Estimates, from a fitted model

# ML-estimated elastic constant c12 [GPa]
Ni0.83Ru3.17, 190
RbBaF3, 22
NaAlBr3Cl, 6.7
Pb3GaPd9, 110
RbGaI4 (R3c), 5.9
Sn3Zr, 65
ReTaCl4O4, 13
SnS2O6N2, 16
Au3Ge, 110
Ce0.2Sm0.8O1.925, 110
Fe0.799Ni0.141O, 120
Zn3WS6, 23
germanium carbide, 110
Zr0.99Ti0.01C, 100
iridium(III) selenide, 80
CsBaF3, 23